Predictions of a model fitted to DFT for real and hypothetical materials (not calculations)

We ran ML-r²SCAN on Ta3Ti11NbGa6C7 (Pmm2) and found that its reflectivity at the dip wavelength is 46.1 %.
We ran ML-r²SCAN+rVV10 on monoclinic BaMgAgBi$_{2}$ (C2/m, #12) and found that its reflectivity at the dip wavelength is 38.6 %.
We ran ML-r²SCAN on cubic ErOsGa$_{3}$ (Pm-3m, #221) and found that its reflectivity at the dip wavelength is 43.7 %.
We ran ML-r²SCAN on Hf2PdN (R-3m) and found that its reflectivity at the dip wavelength is 39.0 %.
When hexagonal SrYIn$_{3}$ (P-62m, #189) is calculated with ML-r²SCAN, the reflectivity at the dip wavelength is 50.2 %.
When tetragonal La$_{2}$Pd$_{4}$ZnNi$_{3}$ (P-4m2, #115) is calculated with ML-r²SCAN, the reflectivity at the dip wavelength is 50.4 %.
When tetragonal Mn$_{3}$V$_{3}$Ni$_{18}$As$_{3}$Pt$_{2}$ (P4/mmm, #123) is calculated with ML-r²SCAN, the reflectivity at the dip wavelength is 59.7 %.
We ran ML-r²SCAN on DyTl6Si2As2S4 (F-43m) and found that its reflectivity at the dip wavelength is 31.3 %.
When Sr2Ni2As2N (C2/m) is calculated with ML-r²SCAN, the reflectivity at the dip wavelength is 27.6 %.
When tetragonal Y$_{2}$Au$_{3}$Zn$_{4}$Sn (P-4m2, #115) is calculated with ML-r²SCAN, the reflectivity at the dip wavelength is 45.7 %.
When monoclinic Hf$_{2}$NbV$_{3}$C$_{3}$ (Pm, #6) is calculated with ML-r²SCAN, the reflectivity at the dip wavelength is 45.4 %.
We ran ML-r²SCAN on tetragonal Y$_{15}$ZrV$_{3}$Si$_{16}$B (P-4m2, #115) and found that its reflectivity at the dip wavelength is 42.9 %.